| Crystal | Space group | Functional | Interband ε2 (1 eV) |
|---|---|---|---|
| Pt20Sb7 | R-3 | ML-r²SCAN | 36.9 |
| Ca3NiZn | C2/m | ML-r²SCAN | 28.1 |
| ZnSi6Bi | C2/m | ML-r²SCAN | 6.0 |
| Ca1 Fe1 Pd6 | P4/mmm | ML-r²SCAN | 38.0 |
| La6 Mg1 Ru2 | C2/m | ML-r²SCAN | 39.3 |
| Ge1 Ni1 Rh2 Sr1 | I4mm | ML-r²SCAN | 35.1 |
| Ca5 Cu9 Sb6 | Fm-3m | ML-r²SCAN | 8.4 |
| TiNbP | Pnma | ML-r²SCAN | 38.3 |
| Fe10Co3Ni3 | I-4m2 | ML-r²SCAN | 20.9 |
| Ca1 Pd8 W4 | I4/mmm | ML-r²SCAN | 44.2 |
| Co9 Ni2 Sc1 V3 Zr2 | C2/m | ML-r²SCAN | 48.8 |
| RhLu8 | I4/mmm | ML-r²SCAN | 33.9 |
| Al1 Ga6 Zr1 | P4/mmm | ML-r²SCAN | 77 |
| Ca1 Mg1 Si1 Sr1 | R3m | ML-r2SCAN+rVV10 | 18.7 |
| As2 Ba3 Pd2 | Immm | ML-r2SCAN+rVV10 | 5.51 |
| Hf2 Rh3 Zr1 | P-3m1 | ML-r²SCAN | 32.8 |